# Surrogate-model predictions for known or invented materials

crystal; symmetry; theory; remark; result
rock-salt TbAs (100)/rhombohedral Ba2NF (0001); -; ML-r²SCAN+rVV10 with HSE06 band edges; "this method failed a lab check; 4f levels left out"; electron barrier 1.20 eV
Sc8Pt3AuSe10; P4/mmm, no. 123; ML-HSE06; -; estimated band gap 0.00 eV
amorphous SiO2/HfO2 with a mixed-oxide dipole layer (75% Lu, 25% Mo); -; ML-r²SCAN; "a learned potential made the glass; this method failed a lab check; the HfO2 is largely crystalline"; threshold shift -0.153 V
(001) Cd2SiO4 surface; Fddd, no. 70; ML-r²SCAN; -; ionization energy 6.85 eV